Surrogate-model predictions

According to ML-r2SCAN meta-GGA, S migration by the interstitial mechanism in HfSiO4 (I41/amd) (zircon-type, charge 0) has a migration barrier of 0.43 eV.

At the ML-estimated r2SCAN meta-GGA level, C migration by the interstitial mechanism in GeO2 (P3121) (α-quartz, charge -2) shows a migration barrier of 1.97 eV.

According to surrogate r2SCAN meta-GGA, the Sb–vacancy pair moving on the Zr sublattice in tetragonal zirconium oxide (3- charge state) has a migration barrier of 3.13 eV.

At the ML-estimated HSE06 hybrid DFT level, the Ta–vacancy pair moving on the Ga sublattice in wurtzite gallium mononitride (1- charge state) shows a migration barrier of 2.69 eV.

According to estimated r2SCAN meta-GGA, interstitial Co (Co_i) diffusion in zinc-blende ZnS (3+ charge state) has a migration barrier of 1.12 eV.

At the surrogate r2SCAN meta-GGA level, interstitial Nb (Nb_i) diffusion in zinc-blende ZnSe (2+ charge state) shows a migration barrier of 1.12 eV.

At the ML-HSE06 hybrid DFT level, interstitial I (I_i) diffusion in rutile tin(IV) oxide (1+ charge state) shows a migration barrier of 0.62 eV.

According to estimated r2SCAN meta-GGA, interstitial Sb (Sb_i) diffusion in diamond-cubic elemental silicon (1- charge state) has a migration barrier of 0.86 eV.

According to surrogate HSE06 hybrid DFT, interstitial Br (Br_i) diffusion in wurtzite zinc monoxide (3+ charge state) has a migration barrier of 1.14 eV.

According to ML-estimated HSE06 hybrid DFT, Te migration by the vacancy mechanism in YF3 (Pnma) (orthorhombic, on F's site, paired with a vacancy of F, charge 0) has a migration barrier of 2.37 eV.

According to ML-predicted r2SCAN meta-GGA, Mo migration by the interstitial mechanism in Ga2O3 (C2/m) (β-phase, charge +6) has a migration barrier of 1.97 eV.

At the ML-r2SCAN meta-GGA level, interstitial Cd (Cd_i) diffusion in θ-aluminium oxide (2+ charge state) shows a migration barrier of 0.8 eV.

At the ML-predicted r2SCAN meta-GGA level, interstitial vanadium diffusion in ordered zinc-blende SiGe (2+ charge state) shows a migration barrier of 1.44 eV.

According to ML-HSE06 hybrid DFT, interstitial W (W_i) diffusion in anatase titanium(IV) oxide (2+ charge state) has a migration barrier of 1.83 eV.

At the surrogate r2SCAN meta-GGA level, the Ba–vacancy pair moving on the Al sublattice in wurtzite aluminium nitride (4- charge state) shows a migration barrier of 2.91 eV.

According to ML-predicted HSE06 hybrid DFT, the Cr–vacancy pair moving on the Si sublattice in 4H-carborundum (neutral charge state) has a migration barrier of 5.35 eV.